Estimated by a model fitted to DFT

Calculations on the H–W complex (H_i–W_Hf) in o-HfO2 in Pca21, orthorhombic with ML-predicted DFT-HSE06 yield a pair binding energy ((W_Hf–H_i)^{-7} formed from W_Hf^{-6} + H_i^{-1}, isolated defects minus complex) of -0.16 eV.